magnesium beryllium selenide (MgBeSe₂) (Pna2₁), Beᵢ
functional: ML-DFT-HSE06
remark: further charges may be stable
(0/+) thermodynamic transition level above the valence band edge: 2.9 eV